Surrogate-model predictions

Within surrogate DFT-r2SCAN, interstitial tantalum diffusion in HfZrO4 (HZO) (Pc) (ordered ferroelectric, 5+ charge state) is found to have a migration barrier of 2.47 eV.
Within ML-DFT-HSE06, Fe on Hf's site next to interstitial H in monoclinic HfO2 (P21/c) is found to have a binding energy (positive if they attract) (Fe_Hf(-1) + H_i(+1) → Fe_Hf–H_i(0)) of 0.56 eV.
A lanthanum-for-germanium substitution next to interstitial copper in rutile germanium dioxide (P42/mnm) was studied in ML-estimated DFT-HSE06 (remark: shallow levels aren't counted), where its transition level above valence band (+1/0) equals 2.22 eV.
Within ML-estimated DFT-HSE06, a gallium-for-nitrogen substitution next to a silicon-on-nitrogen antisite defect in beta-silicon nitride is found to have a binding energy (positive if they attract) (between neutral defects) of 2.09 eV.
Interstitial titanium diffusion in Ge (germanium) (Fd-3m) (diamond-cubic, neutral charge state) was studied in ML-predicted DFT-r2SCAN, where its migration barrier equals 1.2 eV.
Lu on Mg's site next to Se on O's site in MgO (Fm-3m) was studied in estimated DFT-HSE06 (remark: shallow levels aren't counted), where its transition level above valence band (+2/+1) equals 0.66 eV.
Substitutional palladium next to interstitial lithium in diamond cubic silicon (Fd-3m) was studied in surrogate DFT-HSE06, where its binding energy (positive if they attract) (between neutral defects) equals 0.97 eV.
Within ML-estimated DFT-HSE06, interstitial chromium next to interstitial hydrogen in 4H-silicon carbide (P63mc) is found to have a binding energy (positive if they attract) (between neutral defects) of 2.79 eV.
A carbon-for-oxygen substitution next to a sodium-for-silicon substitution in low quartz (silica) was studied in estimated DFT-HSE06, where its binding energy (positive if they attract) (Fermi level at the conduction band's bottom) equals -3.52 eV.
Mg on Sn's site next to Te on O's site in alpha-SnO (P4/nmm) was studied in ML-DFT-HSE06, where its binding energy (positive if they attract) (Mg_Sn(0) + Te_O(0) → Mg_Sn–Te_O(0)) equals 0.42 eV.
A rhenium-for-gallium substitution next to a tungsten-for-gallium substitution in beta-gallium oxide (C2/m) was studied in ML-predicted DFT-HSE06, where its binding energy (positive if they attract) (Fermi level at the conduction band's bottom) equals 0.31 eV.
An arsenic-for-zirconium substitution next to a carbon-for-oxygen substitution in monoclinic zirconia was studied in surrogate DFT-HSE06, where its binding energy (positive if they attract) (between neutral defects) equals 2.82 eV.
Mn on In's site next to Se on O's site in bixbyite In2O3 (Ia-3) was studied in ML-DFT-HSE06, where its binding energy (positive if they attract) (Fermi level at mid-gap) equals 0.69 eV.
Within surrogate DFT-HSE06, Y on Al's site next to interstitial H in alpha-Al2O3 (R-3c) is found to have a binding energy (positive if they attract) (Y_Al(0) + H_i(-1) → Y_Al–H_i(-1)) of 0.45 eV.
A beryllium-for-indium substitution next to a zinc-on-gallium antisite defect in InGaZnO4 (IGZO) (P2/m) (alloy in an ordered configuration) was studied in estimated DFT-HSE06 (remark: shallow levels aren't counted), where its transition level above valence band (0/-1) equals 0.86 eV.
Within ML-predicted DFT-HSE06, a beryllium-for-silicon substitution next to a tantalum-for-silicon substitution in zircon (ZrSiO4) (remark: shallow levels aren't counted) is found to have a transition level above valence band (-2/-3) of 6.18 eV.